Machine-learning estimates, not calculations

{"formula": "AlN(0001)A on a Ba4Ta2O9(0001) substrate", "xc": "estimated r2SCAN+rVV10", "work of separation (WoS) [J/m^2]": 1.5}